Crystal & Theory & Remark & Work per unit area to separate the interface without relaxation [J/m2] \\
\hline
Sb$_{3}$Sc on top of amorphous alumina & ML-DFT (r2SCAN) & a learned potential made the glass & 1.2 \\